Surrogate-model predictions

V3Si(110) on top of NaF(100) by estimated r2SCAN+rVV10 (remark: this method failed a lab check: work of separation) => ideal work of separation 0.84 J/m2
bcc W(110) on top of PbSe(110) by estimated r2SCAN+rVV10 (remark: this method failed a lab check: work of separation) => ideal work of separation 2.07 J/m2
SrF2(110) on top of Ca3WO6(001) by estimated r2SCAN+rVV10 => ideal work of separation 0.9 J/m2
TaSb2(10-1) on top of RbLaO2(0001) by estimated r2SCAN+rVV10 (remark: this method failed a lab check: work of separation) => ideal work of separation 0.44 J/m2
R3m NiS(11-20) on I4/m CsAgO(110) by estimated r2SCAN+rVV10 (remark: this method failed a lab check: work of separation) => ideal work of separation 0.67 J/m2
Im-3m Ta(100) on P63/mmc Hf(0001) by estimated r2SCAN+rVV10 => ideal work of separation 4.05 J/m2
AlAs(111)B on top of CaMg2Sb2(0001) by estimated r2SCAN+rVV10 => ideal work of separation 1.31 J/m2
Ir2Si(001) on top of ScSb(100) by estimated r2SCAN+rVV10 => ideal work of separation 2.26 J/m2
MgAg(111) on top of SrTiO3(100) by estimated r2SCAN+rVV10 (remark: this method failed a lab check: work of separation) => ideal work of separation 1.73 J/m2
Fe4N(110) on top of Ru2Si(010) by estimated r2SCAN+rVV10 => ideal work of separation 4.56 J/m2
Fm-3m TbAs(100) on Pm-3m Ni3Si(110) by estimated r2SCAN+rVV10 => ideal work of separation 2.7 J/m2
TlBiTe2(0001) on top of ε-GaSe(0001) by estimated r2SCAN+rVV10 => ideal work of separation 0.2 J/m2
Cmcm Pd3S(001) on P42/nmc HgI2(001) by estimated r2SCAN+rVV10 (remark: this method failed a lab check: work of separation) => ideal work of separation 1.23 J/m2
Nb3Ge(100) on top of Ga3PO7(11-20) by estimated r2SCAN+rVV10 (remark: this method failed a lab check: work of separation) => ideal work of separation 3.11 J/m2
Fd-3m Ag2MoO4(111) on P63/mmc MoS2(0001) by estimated r2SCAN+rVV10 => ideal work of separation 0.49 J/m2
NdPt2(111) on top of Bi2Se3(0001) by estimated r2SCAN+rVV10 (remark: this method failed a lab check: work of separation) => ideal work of separation 1.88 J/m2
hexagonal La(0001) on top of Nd2O2Se(01-11) by estimated r2SCAN+rVV10 (remark: this method failed a lab check: work of separation) => ideal work of separation 1.32 J/m2
LaSb(100) on top of ThGe(100) by estimated r2SCAN+rVV10 => ideal work of separation 1.13 J/m2
Ca3VN3(010) on top of hexagonal GaN(11-20) by estimated r2SCAN+rVV10 => ideal work of separation 1.58 J/m2
PtCoO2(0001) on top of BeSiN2(100) by estimated r2SCAN+rVV10 (remark: this method failed a lab check: work of separation) => ideal work of separation 4.74 J/m2
HfH2(112) on top of YMg(110) by estimated r2SCAN+rVV10 => ideal work of separation 2.23 J/m2
MgAl2C2(0001) on top of Li2O(111) by estimated r2SCAN+rVV10 => ideal work of separation 1.82 J/m2
NdZn(100) on top of Nb2AlC(0001) by estimated r2SCAN+rVV10 => ideal work of separation 3.46 J/m2
Ta3Al2C(110) on top of TaTe4(100) by estimated r2SCAN+rVV10 => ideal work of separation 1.58 J/m2
Hf3AlN(001) on top of YNi2(111) by estimated r2SCAN+rVV10 => ideal work of separation 3.09 J/m2
Pm-3m NiAl(110) on P2/c GdTaO4(010) by estimated r2SCAN+rVV10 (remark: this method failed a lab check: work of separation) => ideal work of separation 0.92 J/m2
CuAl2-type Ta2Si(112)–Ta(110) interface by estimated r2SCAN+rVV10 (remark: this method has passed no lab check, and failed one on pairs that react) => ideal work of separation 4.68 J/m2
SrCO3(100) on top of InF3(01-12) by estimated r2SCAN+rVV10 => ideal work of separation 1.06 J/m2
Cu3NbS4(110) on top of Lu2WO6(001) by estimated r2SCAN+rVV10 => ideal work of separation 1.21 J/m2
Cu3Sn(100) on top of TmAu(110) by estimated r2SCAN+rVV10 => ideal work of separation 2.4 J/m2
Ge(110) on top of MgAl2C2(0001) by estimated r2SCAN+rVV10 => ideal work of separation 1.24 J/m2
TbAs(100) on top of Mo2B(001) by estimated r2SCAN+rVV10 => ideal work of separation 3.07 J/m2